Surrogate-model predictions

- diamond-cubic Ge (Fd-3m), In on Ge's site next to interstitial Fe: ML-HSE06 pair binding energy (energy released on pairing) for neutral pair from neutral constituents 0.93 eV
- bixbyite Y2O3, Se diffusing interstitially, q = +6: surrogate r2SCAN migration barrier 2.63 eV
- garnet Y3Al5O12, Bi diffusing interstitially, q = +1: surrogate HSE06 migration barrier 0.92 eV
- Si (Fd-3m), Ta migration by the interstitial mechanism, diamond-cubic, charge +2: surrogate HSE06 migration barrier 2.36 eV